Predictions of a model fitted to DFT for known or invented materials.

With ML-r²SCAN+rVV10, we obtain for Cu(001) on MgO(001) (rock salt structure) (remark: this method failed a lab check) a Young contact angle θY of 127 °.
Calculations on the TiO2-ended SrTiO3(001)–AgMg(110) interface with ML-r²SCAN+rVV10 (remark: this method failed a lab check) yield a Young contact angle θY of 77 °.
With ML-r²SCAN+rVV10, we obtain for the RuO2(110)–CuAu(101) interface (remark: this method failed a lab check) a Young contact angle θY of 82 °.
Calculations on the TaB(101)–RuAl(110) interface with ML-r²SCAN+rVV10 (remark: this method failed a lab check) yield a Young contact angle θY of 53 °.
With ML-r²SCAN+rVV10, we obtain for the SnO2-ended BaSnO3(001)–Ni(001) interface (remark: this method failed a lab check) a Young contact angle θY of 103 °.
With ML-r²SCAN+rVV10, we obtain for the CoSi(110)–Zr(0001) interface (remark: this method failed a lab check) a Young contact angle θY of 10 °.
Calculations on the CoSi2(111)–Ir(001) interface with ML-r²SCAN+rVV10 (remark: this method failed a lab check) yield a Young contact angle θY of 65 °.
Calculations on La(001) on SrF2(110) (fluorite structure) with ML-r²SCAN+rVV10 (remark: this method failed a lab check) yield a Young contact angle θY of 98 °.
With ML-r²SCAN+rVV10, we obtain for the α-cristobalite-structured SiO2(101)–NiAl(110) interface (remark: this method failed a lab check) a Young contact angle θY of 151 °.
Calculations on the NbSi2(0001)–Co(0001) interface with ML-r²SCAN+rVV10 (remark: this method failed a lab check) yield a Young contact angle θY of 41 °.
With ML-r²SCAN+rVV10, we obtain for the Ta2O5(100)–Nb(110) interface (remark: this method failed a lab check) a Young contact angle θY of 92 °.
Calculations on the BaO(001)–RuAl(110) interface with ML-r²SCAN+rVV10 (remark: this method failed a lab check) yield a Young contact angle θY of 129 °.
Calculations on the Ni2B(101)–CuPd(110) interface with ML-r²SCAN+rVV10 (remark: this method failed a lab check) yield a Young contact angle θY of 11 °.
With ML-r²SCAN+rVV10, we obtain for RuAl(110) on CaF2(110) (fluorite structure) (remark: this method failed a lab check) a Young contact angle θY of 142 °.
With ML-r²SCAN+rVV10, we obtain for the Ta-ended Ta2N(0001)–Ru(0001) interface (remark: this method failed a lab check) a Young contact angle θY of 20 °.
Calculations on the LiNbO3(11−20)–RuAl(110) interface with ML-r²SCAN+rVV10 (remark: this method failed a lab check) yield a Young contact angle θY of 117 °.
With ML-r²SCAN+rVV10, we obtain for the B-ended Ta2B(001)–Sb(0001) interface (remark: this method failed a lab check) a Young contact angle θY of 0 °.
Calculations on the KTaO3(110)–Rh(001) interface with ML-r²SCAN+rVV10 (remark: this method failed a lab check) yield a Young contact angle θY of 125 °.
Calculations on Rh(111) on WSi2(001) (molybdenum disilicide structure) with ML-r²SCAN+rVV10 (remark: this method failed a lab check) yield a Young contact angle θY of 20 °.
With ML-r²SCAN+rVV10, we obtain for the Y2Si2O7(110)–Pb(001) interface (remark: this method failed a lab check) a Young contact angle θY of 95 °.
With ML-r²SCAN+rVV10, we obtain for the Si-ended RuSi(111)–Sb(0001) interface (remark: this method failed a lab check) a Young contact angle θY of 0 °.
With ML-r²SCAN+rVV10, we obtain for the CoSi2(111)–Cd(0001) interface (remark: this method failed a lab check) a Young contact angle θY of 0 °.
With ML-r²SCAN+rVV10, we obtain for the Zr-ended CaZrO3(010)–CoAl(110) interface (remark: this method failed a lab check) a Young contact angle θY of 117 °.
With ML-r²SCAN+rVV10, we obtain for Tl(0001) on Nb2O5(110) (B-type pentoxide structure) (remark: this method failed a lab check) a Young contact angle θY of 74 °.
With ML-r²SCAN+rVV10, we obtain for the rutile-structured GeO2(110)–Al(001) interface (remark: this method failed a lab check) a Young contact angle θY of 61 °.
With ML-r²SCAN+rVV10, we obtain for the LiF(001)–La(111) interface (remark: this method failed a lab check) a Young contact angle θY of 127 °.
With ML-r²SCAN+rVV10, we obtain for the Ni2Si(100)–CuPd(110) interface (remark: this method failed a lab check) a Young contact angle θY of 38 °.
With ML-r²SCAN+rVV10, we obtain for the NaF(110)–Ba(110) interface (remark: this method failed a lab check) a Young contact angle θY of 67 °.
Calculations on Al3Sc(111) on MgAl2O4(001) (spinel structure) with ML-r²SCAN+rVV10 (remark: this method failed a lab check) yield a Young contact angle θY of 123 °.
Calculations on Au(001) on Zr-ended Zr2SnC(0001) (211 MAX structure) with ML-r²SCAN+rVV10 (remark: this method failed a lab check) yield a Young contact angle θY of 0 °.
With ML-r²SCAN+rVV10, we obtain for the MoO3(100)–CuPd(110) interface (remark: this method failed a lab check) a Young contact angle θY of 125 °.
Calculations on the anatase-structured TiO2(001)–Cu(111) interface with ML-r²SCAN+rVV10 (remark: this method failed a lab check) yield a Young contact angle θY of 116 °.